Predictions of a model fitted to DFT for possibly hypothetical materials.

When Sb vacancy in Li4SbNb3O12 (R3) is calculated with ML-DD-RSH-CAM (remark: further charges may be stable), the (0/1-) charge transition level above the VBM is 3.05 eV. When P vacancy in GeP (C2/m) is calculated with ML-HSE06 (remark: further charges may be stable), the (0/1-) charge transition level above the VBM is 0.30 eV. When Gd_Na in SnNaP (#186) is calculated with ML-HSE06 (remark: further charges may be stable; 4f levels left out), the (0/1-) charge transition level above the VBM is 1.29 eV. We ran ML-r2SCAN with HSE06 band edges on Li on Sr's site in Sr3P6O6N8 (P-3) (remark: further charges may be stable) and found that its (0/1-) charge transition level above the VBM is 0.85 eV. When O_P in Cd2Cu2Sr3P4 (#164) is calculated with ML-r2SCAN with HSE06 band edges (remark: further charges may be stable), the (0/1-) charge transition level above the VBM is 0.36 eV. We ran ML-r2SCAN with HSE06 band edges on F_S in Al2BiS4 (#126) (remark: further charges may be stable) and found that its (0/1-) charge transition level above the VBM is 2.63 eV. We ran ML-DD-RSH-CAM on Mg on In's site in InGaN2 (I-42d) (remark: further charges may be stable) and found that its (0/1-) charge transition level above the VBM is 0.15 eV. When H_i in dialuminium titanium pentaoxide (Al2TiO5) (#63) is calculated with ML-HSE06 (remark: further charges may be stable), the (0/1-) charge transition level above the VBM is 4.55 eV. When Al_Ga in Ga3InN4 (#8) is calculated with ML-HSE06 (remark: further charges may be stable), the (0/1-) charge transition level above the VBM is 2.86 eV. We ran ML-r2SCAN+rVV10 with HSE06 band edges on Pd_Ge in In4GeSb2Se8S2 (#1) (remark: further charges may be stable) and found that its (0/1-) charge transition level above the VBM is 0.89 eV. We ran ML-DD-RSH-CAM on Ti on Ta's site in Li3TaO4 (C2/c) (remark: further charges may be stable) and found that its (0/1-) charge transition level above the VBM is 2.37 eV. When Nd on Cd's site in Cd3BeTe4 (P-43m) is calculated with ML-HSE06 (remark: further charges may be stable; 4f levels left out), the (0/1-) charge transition level above the VBM is 2.08 eV. When I_S in Cu2AgAsS4 (#121) is calculated with ML-r2SCAN with HSE06 band edges (remark: further charges may be stable), the (0/1-) charge transition level above the VBM is 0.75 eV. When O_i in lanthanum oxide bromide (LaOBr) (#129) is calculated with ML-HSE06 (remark: further charges may be stable), the (0/1-) charge transition level above the VBM is 2.85 eV. When Zn on Ga's site in Ca2Ga5BPN9 (Pmn21) is calculated with ML-HSE06 (remark: further charges may be stable), the (0/1-) charge transition level above the VBM is 0.55 eV. We ran ML-DD-RSH-CAM on N vacancy in BeAlGeN3 (Cc) (remark: further charges may be stable) and found that its (0/1-) charge transition level above the VBM is 4.73 eV. We ran ML-HSE06 on Ti_i in cation-ordered orthorhombic zinc titanium nitride (remark: further charges may be stable) and found that its (0/1-) charge transition level above the VBM is 3.23 eV. We ran ML-r2SCAN with HSE06 band edges on interstitial Ba in BaPdSc2O6 (Pmn21) (remark: further charges may be stable) and found that its (0/1-) charge transition level above the VBM is 2.39 eV. We ran ML-DD-RSH-CAM on an Er-for-Sn substitution in stannic fluoride (SnF4) (I4/mmm, no. 139) (remark: further charges may be stable; 4f levels left out) and found that its (0/1-) charge transition level above the VBM is 4.13 eV. We ran ML-r2SCAN+rVV10 with HSE06 band edges on Ni_Cu in ScCuSe2 (#160) (remark: further charges may be stable) and found that its (0/1-) charge transition level above the VBM is 0.91 eV. When Cl on U's site in La3UO6Cl3 (P63/m) is calculated with ML-HSE06 (remark: further charges may be stable), the (0/1-) charge transition level above the VBM is 1.42 eV. When Li_Zn in ZnNaP (#129) is calculated with ML-HSE06 (remark: further charges may be stable), the (0/1-) charge transition level above the VBM is 0.02 eV. We ran ML-HSE06 on Ni_Si in Si2SeS3 (#8) (remark: further charges may be stable) and found that its (0/1-) charge transition level above the VBM is 1.10 eV. We ran ML-r2SCAN with HSE06 band edges on N on Te's site in ZnBe3Te4 (P-43m) (remark: further charges may be stable) and found that its (0/1-) charge transition level above the VBM is 0.09 eV.